Machine-learning estimates, not calculations

Calculations on P3121 GaPO4(10-12) on P2/c MgWO4(010) with ML-predicted r²SCAN+rVV10 yield a work of separation of 1.1 J/m^2.
Calculations on Ni3P(110) [I-4] deposited on PbS(110) [Fm-3m] with ML-predicted r²SCAN+rVV10 (remark: this method failed a lab check: work of separation) yield a work of separation of 1.3 J/m^2.
Calculations on F-43m ZnSe(110) on P63/mmc YSF(10-10) with ML-predicted r²SCAN+rVV10 yield a work of separation of 0.64 J/m^2.
With ML-predicted r²SCAN+rVV10, we obtain for Pm-3m ErMg(110) on Fm-3m Mg2Ge(111) (remark: this method failed a lab check: work of separation) a work of separation of 1.46 J/m^2.
Calculations on CuPd(110) bonded to Zr-terminated 211 MAX-structured Zr2SnC(0001) with ML-predicted r²SCAN+rVV10 (remark: this method has passed no lab check, and failed one on pairs that react) yield a work of separation of 4.41 J/m^2.
Calculations on RuTe2(110) [Pa-3] deposited on BaBiO3(010) [C2/m] with ML-predicted r²SCAN+rVV10 yield a work of separation of 1.26 J/m^2.
With ML-predicted r²SCAN+rVV10, we obtain for CaF2(111) [Fm-3m] deposited on AgScSe2(0001) [P-3m1] a work of separation of 0.46 J/m^2.
With ML-predicted r²SCAN+rVV10, we obtain for Pnma Sr2Si(001) on P63mc GaN(10-10) a work of separation of 1.51 J/m^2.
Calculations on C2/m CoGe(001) on Pnnm FeSe2(101) with ML-predicted r²SCAN+rVV10 (remark: this method failed a lab check: work of separation) yield a work of separation of 2 J/m^2.
With ML-predicted r²SCAN+rVV10, we obtain for InGaSb2(112) [P-4m2] [zincblende (110)] deposited on OsAl2(101) [I4/mmm] a work of separation of 1.92 J/m^2.
With ML-predicted r²SCAN+rVV10, we obtain for InTe(110) [Fm-3m] deposited on GeO2(110) [P4_2/mnm] (remark: this method failed a lab check: work of separation) a work of separation of 0.96 J/m^2.
With ML-predicted r²SCAN+rVV10, we obtain for CoAl(111) [Pm-3m] deposited on InP(111)B [F-43m] (remark: this method failed a lab check: work of separation) a work of separation of 3.66 J/m^2.
With ML-predicted r²SCAN+rVV10, we obtain for Fm-3m HgPo(100) on Immm Na2PtO2(010) (remark: this method failed a lab check: work of separation) a work of separation of 0.94 J/m^2.
With ML-predicted r²SCAN+rVV10, we obtain for NiAl(110) [Pm-3m] deposited on HfTe5(010) [Cmcm] a work of separation of 0.66 J/m^2.
Calculations on Th(100) [Fm-3m] deposited on YCu5(0001) [P6/mmm] with ML-predicted r²SCAN+rVV10 yield a work of separation of 2.74 J/m^2.
With ML-predicted r²SCAN+rVV10, we obtain for Hf3Te2(001) [I4/mmm] deposited on Tc(10-10) [P6_3/mmc] a work of separation of 1.58 J/m^2.
With ML-predicted r²SCAN+rVV10, we obtain for Zr2Si(101) [I4/mcm] deposited on LaZn(110) [Pm-3m] a work of separation of 2.36 J/m^2.
Calculations on Zr(0001) [P6_3/mmc] deposited on WSe2(0001) [P6_3/mmc] with ML-predicted r²SCAN+rVV10 (remark: this method failed a lab check: work of separation) yield a work of separation of 1.91 J/m^2.
Calculations on TaNi2(001) [I4/mmm] deposited on MgAg(110) [Pm-3m] with ML-predicted r²SCAN+rVV10 yield a work of separation of 3.13 J/m^2.
With ML-predicted r²SCAN+rVV10, we obtain for Au(111) bonded to Hf-terminated orthorhombic perovskite-structured SrHfO3(010) (remark: this method failed a lab check: a work of adhesion's change between two substrates) a work of separation of 1 J/m^2.
With ML-predicted r²SCAN+rVV10, we obtain for W(110) [Im-3m] deposited on CaAg(001) [Cmcm] a work of separation of 2.43 J/m^2.
Calculations on LaRu2(111) [Fd-3m] deposited on CdBr2(0001) [P6_3mc] with ML-predicted r²SCAN+rVV10 (remark: this method failed a lab check: work of separation) yield a work of separation of 0.83 J/m^2.
With ML-predicted r²SCAN+rVV10, we obtain for Nb(110) [Im-3m] deposited on WC(11-20) [P-6m2] a work of separation of 5.03 J/m^2.
Calculations on MgAl2C2(10-11) [P-3m1] deposited on GaN(10-10) [P6_3mc] with ML-predicted r²SCAN+rVV10 yield a work of separation of 1.56 J/m^2.